K2Mg4InGaO8 in P2/m / ML-hybrid DFT (HSE06) / formation energy from the elements -2.22 eV per atom